Neural-network predictions for possibly hypothetical materials

With ML-r²SCAN+rVV10, we obtain for amorphous Ga23Sb14Se63 (remark: a learned potential made the glass) a Young's modulus of elasticity of 26 GPa.